Crystal, Theory, Remark, Hole barrier from the first layer into the second [eV]
"Al0.625Ga0.375Sb/InSb interface, pseudomorphic on In0.75Ga0.25Sb(001)", ML-HSE06+SOC, this method failed a lab check, -0.16
"In0.75Ga0.25As/In0.1875Al0.1875Ga0.625As0.4375P0.5625 interface, pseudomorphic on InP(001)", ML-HSE06+SOC, this method failed a lab check, 0.18
"In0.875Al0.125Sb/In0.125Al0.875Sb interface, pseudomorphic on In0.625Al0.375Sb(001)", ML-HSE06+SOC, this method failed a lab check, 0.27
"Ge/Si0.125Ge0.875 interface, pseudomorphic on Si0.625Ge0.375(001)", ML-HSE06+SOC, this method failed a lab check, 0.13